- GeSO4 (Pnma): ML-HSE06 static relative permittivity 13
- CrLiCdSiS4 (I-4): ML-r²SCAN static relative permittivity 9
- RaBa(O2)2 (Pnma): ML-r²SCAN static relative permittivity 18
- LaYCuPO2 (P63mc): ML-r2SCAN and HSE06 static relative permittivity 22